Learned estimates of DFT results for materials that may not exist

crystal & space group & method & magnetic moment [μB per atom] \\
\hline
LaCeO3 & Pnma & ML-DFT (r2SCAN) & 0.150 \\